Q: What does ML-HSE06 give for Ca2ScZn14Ga7Sb8O48 (R3)?
A: The estimated band gap Eg is 3.68 eV.

Q: What does ML-r2SCAN+D3 give for amorphous Si10Ge6Sb9Te41S34 (remark: a learned potential made the glass)?
A: The ΔE_form is -0.19 eV per atom.